## V-Pd-Au compound VPdAu in #63
ML-r2SCAN results
total solar absorptance of an opaque surface: 41.1 %

## Ta-Pt-Ga compound Ta2Pt3Ga in #57
ML-r2SCAN results
total solar absorptance of an opaque surface: 40.9 %

## barium ytterbium mercury phosphide (BaYbHgP2) in #36
ML-r2SCAN+rVV10 results
total solar absorptance of an opaque surface: 67.7 %

## gold tin sulfide (AuSn2S2) in #12
ML-r2SCAN+rVV10 results
total solar absorptance of an opaque surface: 57.5 %

## AsMnO6Sr in #149
ML-r2SCAN+U results
total solar absorptance of an opaque surface: 82.2 %

## Sc-Ag-Ga compound Sc2Ag6Ga9 in #191
ML-r2SCAN results
total solar absorptance of an opaque surface: 30.8 %

## GaGeIr in #129
ML-r2SCAN results
total solar absorptance of an opaque surface: 41.1 %

## cobalt palladium fluoride (CoPd2F9) in #150
ML-r2SCAN results
total solar absorptance of an opaque surface: 73.6 %

## chromium nickel germanide (Cr3NiGe4) in #146
ML-r2SCAN results
total solar absorptance of an opaque surface: 46.4 %

## beryllium barium silicide (Be4BaSi) in #166
ML-r2SCAN results
total solar absorptance of an opaque surface: 51.8 %

## Hg-Sc-Ca-Ag compound Hg3Sc3Ca2Ag in #189
ML-r2SCAN results
total solar absorptance of an opaque surface: 41.5 %

## FeB-type BTi
ML-r2SCAN results
total solar absorptance of an opaque surface: 48.8 %

## Hf-Ag-Ga compound HfAgGa2 in #123
ML-r2SCAN results
total solar absorptance of an opaque surface: 42.5 %

## strontium gadolinium yttrium oxide (SrGd28Y15O8) in #139
ML-r2SCAN+rVV10 results
total solar absorptance of an opaque surface: 46.2 %

## Fe-Ru-Ir-Sn compound FeRuIrSn in #216
ML-r2SCAN results
total solar absorptance of an opaque surface: 47.1 %

## tantalum palladium germanide (Ta3Pd2Ge3) in #176
ML-r2SCAN results
total solar absorptance of an opaque surface: 46.2 %

## Ca3Ga2Ge2As2Pd2 in C222
ML-r2SCAN results
total solar absorptance of an opaque surface: 53.0 %

## Ca-Ga-Au compound Ca2GaAu in #44
ML-r2SCAN results
total solar absorptance of an opaque surface: 37.9 %

## CoCu3Hf3Mn4Pt6 in #81
ML-r2SCAN results
total solar absorptance of an opaque surface: 44.4 %

## La-Ag-Ga-Sn compound LaAgGaSn2 in #119
ML-r2SCAN results
total solar absorptance of an opaque surface: 37.8 %

## GeN2Pd in #12
ML-r2SCAN results
total solar absorptance of an opaque surface: 63.3 %

## La-Ni-Ga compound LaNiGa in #194
ML-r2SCAN results
total solar absorptance of an opaque surface: 38.9 %

## yttrium cobalt nickel germanide (Y4Co2NiGe9) in #25
ML-r2SCAN results
total solar absorptance of an opaque surface: 44.8 %

## GeNi2Pd2RuTm3 in #7
ML-r2SCAN results
total solar absorptance of an opaque surface: 43.3 %